Machine-learning estimates, not calculations

{"formula": "δ-Ni2Si(101)/bcc W(110) interface", "xc": "ML-estimated r²SCAN+rVV10", "interfacial work of separation [J/m^2]": 5}
{"formula": "bcc Li(110)/oP10-CrB4(100) interface", "xc": "ML-estimated r²SCAN+rVV10", "interfacial work of separation [J/m^2]": 3.6}
{"formula": "Mo(110) on top of TiAl-ended Ti3AlN(111)", "xc": "ML-estimated r²SCAN+rVV10", "remark": "this method has passed no lab check, and failed one on pairs that react", "interfacial work of separation [J/m^2]": 5.2}
{"formula": "fcc Al(100)/hexagonal CdSe(10-10) interface", "xc": "ML-estimated r²SCAN+rVV10", "remark": "this method failed a lab check: work of separation", "interfacial work of separation [J/m^2]": 0.7}
{"formula": "rhombohedral RbLuO2(10-14)/rhombohedral RbHoSe2(10-14) interface", "xc": "ML-estimated r²SCAN+rVV10", "interfacial work of separation [J/m^2]": 0.7}
{"formula": "orthorhombic FeAl6(100)/tetragonal CuInSe2(101) interface", "xc": "ML-estimated r²SCAN+rVV10", "remark": "this method failed a lab check: work of separation", "interfacial work of separation [J/m^2]": 1.3}
{"formula": "Pm-3m Fe4N(100) on I41/amd ThCl4(001)", "xc": "ML-estimated r²SCAN+rVV10", "remark": "this method failed a lab check: work of separation", "interfacial work of separation [J/m^2]": 0.9}
{"formula": "Zr(0001) on top of Ni2Si(100)", "xc": "ML-estimated r²SCAN+rVV10", "remark": "this method has passed no lab check, and failed one on pairs that react", "interfacial work of separation [J/m^2]": 4.2}
{"formula": "Pb(111) on top of IrSi(011)", "xc": "ML-estimated r²SCAN+rVV10", "remark": "this method has passed no lab check, and failed one on pairs that react", "interfacial work of separation [J/m^2]": 1.5}
{"formula": "cubic HfB12(110)/fcc Cu(110) interface", "xc": "ML-estimated r²SCAN+rVV10", "interfacial work of separation [J/m^2]": 4.3}
{"formula": "rhombohedral RbLuSe2(10-14)/hexagonal GaN(11-20) interface", "xc": "ML-estimated r²SCAN+rVV10", "interfacial work of separation [J/m^2]": 0.8}
{"formula": "fcc Co(100)/orthorhombic YSi(010) interface", "xc": "ML-estimated r²SCAN+rVV10", "interfacial work of separation [J/m^2]": 2.7}
{"formula": "cubic YSb(100)/cubic Xe(111) interface", "xc": "ML-estimated r²SCAN+rVV10", "remark": "this method failed a lab check: work of separation", "interfacial work of separation [J/m^2]": 0.2}
{"formula": "Pm-3n Mo3Ge(100) on Pm-3m MgPd(100)", "xc": "ML-estimated r²SCAN+rVV10", "interfacial work of separation [J/m^2]": 3.6}
{"formula": "cubic BaO(100)/trigonal Er2O2Se(0001) interface", "xc": "ML-estimated r²SCAN+rVV10", "interfacial work of separation [J/m^2]": 0.6}
{"formula": "cubic Ca(111)/hexagonal WC(10-11) interface", "xc": "ML-estimated r²SCAN+rVV10", "interfacial work of separation [J/m^2]": 2.4}